In place of calculations or measurements, all entries below give a machine-learned model's estimate of what the named method would yield. Some random noise has been added.

What does ML-predicted r²SCAN give for the dopant segregation energy (best interface site relative to the semiconductor interior, negative if the interface is preferred) of an interface between Hf2Pd and Si(100) containing the sulfur interstitial (remark: an idealized interface)? -3.7 eV.
Note on chlorine at an interstitial site located at the Si(110)/Ti2Cu3 (relaxed from COD 1525232) boundary (remark: an idealized interface): segregation energy (energy change on moving the dopant from inside the semiconductor to its most stable interface site) with ML-predicted r²SCAN is -3.6 eV.
For the segregation energy (dopant energy at the best interface site minus that inside the semiconductor) of a single hafnium interstitial at the boundary between Si(110) and a film of Er (remark: an idealized interface), ML-predicted r²SCAN yields -1.8 eV.
The predicted segregation energy (best interface site versus semiconductor bulk, negative values favour pile-up) for tellurium on the Si sublattice at an interface site in the Y2Au/Si(110) stack (remark: an idealized interface), using ML-predicted r²SCAN, is -3.2 eV.
The ML-predicted r²SCAN number for the interface segregation energy (referenced to the dopant inside the semiconductor, negative if the best interface site attracts it) of substitutional carbon at the interface between Sb and Si(100) (remark: an idealized interface) is -0.3 eV.
The interface segregation energy for iron at an interstitial site at the interface of Ge(111) with an overlayer of RhO2 (remark: an idealized interface), according to ML-predicted r²SCAN, is -1.5 eV.
